Surrogate-model predictions:

With ML-r2SCAN+rVV10, we obtain for glassy In$_{0.53}$Si$_{0.24}$Al$_{0.23}$O$_{x}$ (remark: a learned potential made the glass) a density (d) of 4.99 g/cc. Calculations on amorphous Al41Ti32Pb27 oxide with ML-r2SCAN+rVV10 (remark: a learned potential made the glass) yield a density (d) of 5.12 g/cc. Calculations on glassy silicon hafnium oxide (Hf/(Si+Hf) = 0.21) with ML-r2SCAN+rVV10 (remark: a learned potential made the glass) yield a density (d) of 3.44 g/cc. With ML-r2SCAN+rVV10, we obtain for glassy Mg–Sb–S (49 at.% Mg, 20 at.% Sb and 31 at.% S) (remark: a learned potential made the glass) a density (d) of 3.54 g/cc. With ML-r2SCAN+rVV10, we obtain for glassy In–Ge–As (33 at.% In, 47 at.% Ge and 20 at.% As) (remark: a learned potential made the glass) a density (d) of 6.02 g/cc. With ML-r2SCAN+rVV10, we obtain for glassy Al$_{0.45}$P$_{0.41}$Hf$_{0.14}$O$_{x}$ (remark: a learned potential made the glass) a density (d) of 3.53 g/cc. Calculations on glassy Zr–Ni–N (49 at.% Zr, 38 at.% Ni and 13 at.% N) with ML-r2SCAN (remark: a learned potential made the glass) yield a density (d) of 7.27 g/cc. Calculations on glassy hafnium silicon zirconium oxide (Si/(Hf+Si+Zr) = 0.31, Zr/(Hf+Si+Zr) = 0.04) with ML-r2SCAN+rVV10 (remark: a learned potential made the glass) yield a density (d) of 6.98 g/cc.